# Output of a DFT surrogate for real and hypothetical materials

ML-r²SCAN run on crystalline Bi3Zr on top of a-HfO2 (remark: a learned potential made the glass; this method failed a lab check) finished: effective gate work function φm,eff = 3.92 eV
ML-r²SCAN run on Bi3Pt on amorphous Al2O3 with 4.5 O/nm² between them (remark: a learned potential made the glass; this method failed a lab check) finished: effective gate work function φm,eff = 5.02 eV
ML-r²SCAN run on BaBi on top of a-ZrO2 (remark: a learned potential made the glass; this method failed a lab check) finished: effective gate work function φm,eff = 3.59 eV
ML-r²SCAN run on PtMn on amorphous SiO2 (remark: a learned potential made the glass; this method failed a lab check) finished: effective gate work function φm,eff = 4.62 eV
ML-r²SCAN run on VTl on amorphous Al2O3 (remark: a learned potential made the glass; this method failed a lab check) finished: effective gate work function φm,eff = 3.98 eV
ML-r²SCAN run on largely disordered Zr3Cu on top of a-ZrO2 (remark: a learned potential made the glass; this method failed a lab check) finished: effective gate work function φm,eff = 3.65 eV
ML-r²SCAN run on Bi3Lu on top of a-Al2O3 (remark: a learned potential made the glass; this method failed a lab check) finished: effective gate work function φm,eff = 3.87 eV
ML-r²SCAN run on largely disordered HfPt on amorphous ZrO2 with 7 O/nm² between them (remark: a learned potential made the glass; this method failed a lab check) finished: effective gate work function φm,eff = 3.77 eV